Approximate values from a learned model.

[ML-DFT-r2SCAN] a-Ge0.7Hf0.3Ox (remark: a learned potential made the glass): low-frequency dielectric constant = 9.3
[ML-DFT-r2SCAN] amorphous silicon aluminum oxynitride (Si0.79Al0.21O1.474N0.281) (remark: a learned potential made the glass): low-frequency dielectric constant = 5.13
[ML-DFT-r2SCAN] a-Li0.69Hf0.31O0.96 (remark: a learned potential made the glass): low-frequency dielectric constant = 12.9
[ML-DFT-r2SCAN] amorphous Si53Al39Cu8 oxynitride with 15% N (remark: a learned potential made the glass): low-frequency dielectric constant = 6.63
[ML-DFT-r2SCAN] amorphous Ag0.86Si0.1In0.04 alloy (remark: a learned potential made the glass): low-frequency dielectric constant = 18.0
[ML-DFT-r2SCAN] a-In0.8W0.12Te0.08Ox (remark: a learned potential made the glass): low-frequency dielectric constant = 17.4
[ML-DFT-r2SCAN] amorphous zirconium hafnium aluminum silicon oxynitride (Zr0.55Hf0.2Al0.15Si0.1O0.864N0.707) (remark: a learned potential made the glass): low-frequency dielectric constant = 23.0
[ML-DFT-r2SCAN] amorphous silicon aluminum oxynitride (Si0.88Al0.12O0.399N1.027) (remark: a learned potential made the glass): low-frequency dielectric constant = 7.8
[ML-DFT-r2SCAN] a-Zr0.7Mg0.21La0.09O1.75 (remark: a learned potential made the glass): low-frequency dielectric constant = 22.2
[ML-DFT-r2SCAN] a-Sr0.32Si0.32P0.2W0.16O1.94 (remark: a learned potential made the glass): low-frequency dielectric constant = 7.8
[ML-DFT-r2SCAN] a-Te0.76Ge0.16P0.08 (remark: a learned potential made the glass): low-frequency dielectric constant = 29.2
[ML-DFT-r2SCAN] amorphous Hf86Mg14 oxynitride with 14% N (remark: a learned potential made the glass): low-frequency dielectric constant = 20.1